Estimates for ideal, clean interfaces

Calculations on I-4 ZnIn2Se4(100) on Fm-3m Li2S(110) with ML-predicted r2SCAN+rVV10 yield a work of separation of 0.21 J/m².
With ML-predicted r2SCAN+rVV10, we obtain for orthorhombic CoB(001) on top of chalcopyrite MgGeP$_{2}$(100) (remark: this method failed a lab check: work of separation) a work of separation of 2.88 J/m².
Calculations on L10 NbIr(100) on top of hexagonal Dy(10$\bar{1}$1) with ML-predicted r2SCAN+rVV10 yield a work of separation of 3.99 J/m².
With ML-predicted r2SCAN+rVV10, we obtain for cubic KCl(110) on top of monoclinic As$_{2}$Se$_{3}$(010) a work of separation of 0.26 J/m².
Calculations on γ′-Cu$_{3}$Al(021) on top of β-Mo$_{2}$N(001) with ML-predicted r2SCAN+rVV10 yield a work of separation of 2.85 J/m².
With ML-predicted r2SCAN+rVV10, we obtain for cubic YPt$_{3}$(110) on top of orthorhombic FeSe$_{2}$(010) (remark: this method failed a lab check: work of separation) a work of separation of 2.29 J/m².
With ML-predicted r2SCAN+rVV10, we obtain for tetragonal MnAl(201) on top of WC-type ZrTe(10$\bar{1}$1) a work of separation of 2.37 J/m².
Calculations on L12 NbIr$_{3}$(100) on top of tetragonal ZrSiS(001) with ML-predicted r2SCAN+rVV10 yield a work of separation of 2.64 J/m².
With ML-predicted r2SCAN+rVV10, we obtain for hexagonal Ta$_{4}$AlC$_{3}$(0001) on top of hexagonal SrAs(10$\bar{1}$0) (remark: this method failed a lab check: work of separation) a work of separation of 2.37 J/m².
With ML-predicted r2SCAN+rVV10, we obtain for orthorhombic ZrPtGe(101) on top of tetragonal Cu$_{2}$HgGeS$_{4}$(110) (remark: this method failed a lab check: work of separation) a work of separation of 1.81 J/m².
Calculations on trigonal La$_{2}$O$_{3}$(0001) on top of α-Mg$_{3}$Sb$_{2}$(10$\bar{1}$1) with ML-predicted r2SCAN+rVV10 yield a work of separation of 0.87 J/m².
Calculations on β-ThCl$_{4}$(101) on top of cubic SrZrO$_{3}$(110) with ML-predicted r2SCAN+rVV10 yield a work of separation of 1.2 J/m².
Calculations on layered antiperovskite Na$_{4}$OI$_{2}$(001) on top of cubic KCl(100) with ML-predicted r2SCAN+rVV10 yield a work of separation of 0.29 J/m².
With ML-predicted r2SCAN+rVV10, we obtain for tetragonal Ba$_{2}$PbO$_{4}$(110) on top of cubic ScN(100) a work of separation of 1.39 J/m².
With ML-predicted r2SCAN+rVV10, we obtain for A15 Nb$_{3}$Te(100) on top of cubic HfO$_{2}$(110) (remark: this method failed a lab check: work of separation) a work of separation of 2.55 J/m².
With ML-predicted r2SCAN+rVV10, we obtain for hexagonal Mo$_{2}$GaC(0001) on top of bcc Li(100) a work of separation of 2.54 J/m².
Calculations on Pm-3m Ti3InN(100) on Fd-3m MgAl2O4(100) with ML-predicted r2SCAN+rVV10 (remark: this method failed a lab check: work of separation) yield a work of separation of 2.43 J/m².
Calculations on Fm-3m Co2FeAl(111) on Fm-3m Ir(100) with ML-predicted r2SCAN+rVV10 yield a work of separation of 5.48 J/m².
Calculations on a film of Zr(0001) on WO$_{3}$(010) with ML-predicted r2SCAN+rVV10 (remark: this method failed a lab check: a work of adhesion's change between two substrates) yield a work of separation of 3.54 J/m².
With ML-predicted r2SCAN+rVV10, we obtain for cubic TmMg(110) on top of hexagonal TaB$_{2}$(10$\bar{1}$1) a work of separation of 2.98 J/m².
Calculations on a film of Cr(110) on YF$_{3}$(010) with ML-predicted r2SCAN+rVV10 (remark: this method failed a lab check: a work of adhesion's change between two substrates) yield a work of separation of 0.77 J/m².
With ML-predicted r2SCAN+rVV10, we obtain for L10 NbIr(100) on top of bcc Ta(110) a work of separation of 5.74 J/m².
With ML-predicted r2SCAN+rVV10, we obtain for C40 NbGe$_{2}$(0001) on top of rhombohedral NaNO$_{3}$(0001) (remark: this method failed a lab check: work of separation) a work of separation of 1.67 J/m².
With ML-predicted r2SCAN+rVV10, we obtain for P-4m2 AlInAs2(100) [zincblende (110)] on Pbam Ca2SnO4(010) a work of separation of 2.11 J/m².
Calculations on L12 CuAu$_{3}$(110) on top of cubic TiIr$_{3}$(100) with ML-predicted r2SCAN+rVV10 yield a work of separation of 4.11 J/m².
Calculations on hcp Tl(0001) on top of fcc Pb(100) with ML-predicted r2SCAN+rVV10 yield a work of separation of 0.85 J/m².
Calculations on orthorhombic Rb$_{2}$PtS$_{2}$(011) on top of rhombohedral RbNdO$_{2}$(0001) with ML-predicted r2SCAN+rVV10 yield a work of separation of 0.62 J/m².
With ML-predicted r2SCAN+rVV10, we obtain for γ′-Cu$_{3}$Al(001) on top of orthorhombic Pt$_{2}$Ge$_{3}$(100) a work of separation of 2.43 J/m².
Calculations on fcc Cu(110) on top of rhombohedral MgPdF$_{6}$(01$\bar{1}$2) with ML-predicted r2SCAN+rVV10 (remark: this method failed a lab check: work of separation) yield a work of separation of 2.88 J/m².
With ML-predicted r2SCAN+rVV10, we obtain for Ir(111) on LiYF4(101) (scheelite structure) (remark: this method failed a lab check: a work of adhesion's change between two substrates) a work of separation of 0.56 J/m².
With ML-predicted r2SCAN+rVV10, we obtain for hexagonal NiAs(10$\bar{1}$1) on top of orthorhombic CuTe(001) a work of separation of 0.92 J/m².
Calculations on tetragonal LaCuOSe(100) on top of hexagonal LaSeF(10$\bar{1}$0) with ML-predicted r2SCAN+rVV10 yield a work of separation of 0.64 J/m².